A fitted model's guesses (not calculations).

## monoclinic Al3VGaAgO9 in Cc
ML-r²SCAN results
ion-clamped dielectric constant: 3.5

## monoclinic ScY3O6 in C2
ML-HSE results
ion-clamped dielectric constant: 3.6